These calculated values have been blurred a little, so none is exact.

The approximate r²SCAN result for the binding energy E_b (Ga_Hf′ + Vac_O′ ⇌ (Ga_Hf-Vac_O)′′, positive if bound) of Ga on Hf's site next to a vacancy of O in HfZrO4 (Pc, an ordered alloy) is 1.0 eV.
For Vac_W-mediated Nb_W diffusion in bcc W, the approximate r²SCAN energy of vacancy formation is about 3.79 eV.
Question: For Pd hopping between interstitial positions in α-quartz O2Si (q=0), what is the upper bound on the 3D migration barrier in approximate r²SCAN? Answer: 0.42 eV.
If you need the partition energy in Si0.75Ge0.25 relative to Si for Br as an interstitial at the interface of Si0.75Ge0.25 on Si(001) (1.69×10¹⁴ per cm²) (remark: the alloy is an ordered stand-in), approximate HSE06 gives -0.3 eV.
The approximate r²SCAN functional places the energy change on moving the impurity from bulk silicon to the interface for In replacing Ge or Si at the interface between Si0.75Ge0.25 and the Si(110) substrate (1.19×10¹⁴ cm⁻²) (remark: the alloy is an ordered stand-in) at about -0.06 eV.
Using approximate r2SCAN+rVV10 with HSE06 band edges, we find that the CBO (PtSeS − SnS) for PtSeS/SnS bilayer is -1.09 eV.
Our approximate r2SCAN+rVV10 with HSE06 band edges estimate of the CBO (MoSi2N4 − ZrSeS) for MoSi2N4/ZrSeS bilayer is 0.76 eV.
Based on approximate r²SCAN, the minimum computed energy of the pair at 3.74 Å relative to the pair at its shortest separation (total charge +2) for a F substitutional on O complexed with a Ta substitutional on Hf in ordered Hf0.5Zr0.5O2 (Pc, no. 7, chemically ordered alloy) is estimated at 0.2 eV.
What does approximate r²SCAN give for the intergranular segregation free energy of a solid solution of potassium in molybdenum at a temperature of 400 K? about -2.38 eV.
As for an As vacancy defect complexed with H in an interstitial position in zinc-blende AlAs, the (1-/0) defect level above the top of the valence band with approximate r²SCAN comes out at 1.62 eV.
Next is Ca on Hf's site next to interstitial Li in monoclinic HfO2 (P21/c), where approximate HSE06 puts the binding energy E_b (Ca_Hf′′ + Li_i^{•} ⇌ (Ca_Hf-Li_i)′, positive if bound) at 0.4 eV.
As for a Mg substitutional on Hf complexed with a Si substitutional on Hf in HfO2 (Pca2_1, no. 29) (remark: the host may rearrange around Mg_Hf–Si_Hf(0); the host may rearrange around Mg_Hf(0)), the binding energy E_b (neutral pair from neutral constituents, positive if bound) with approximate HSE06 comes out at 1.45 eV.
For reference, the approximate r²SCAN (1-/0) defect level above the top of the valence band for a Hf substitutional on Si complexed with an O vacancy defect in α-quartz O2Si (P3_221, no. 154) is 6.3 eV.
This section concerns substitutional N on the As site at the In0.5Al0.5As/In0.5Ga0.5As(001) interface (0.72×10¹⁴ cm⁻²), whose impurity segregation energy (interface minus bulk In0.5Al0.5As) in approximate r²SCAN is 0.04 eV.
Property: barrier to long-range migration in three dimensions; system: He hopping between interstitial positions in rhombohedral AlLaO3 (q=0); approximate r²SCAN value: about 1.2 eV.
Q: What is the approximate r²SCAN impurity segregation energy (interface minus bulk In0.5Ga0.5As) for Fe in place of Al, Ga or In at the interface of In0.5Al0.5As on In0.5Ga0.5As(001) (1.44×10¹⁴ per cm²)? A: 0.0 eV.
Evaluating the (3-/1-) defect level above the top of the valence band for a N substitutional on O complexed with a Sr substitutional on Zr in monoclinic O2Zr (P2_1/c, no. 14) with approximate r²SCAN gives about 1.97 eV.
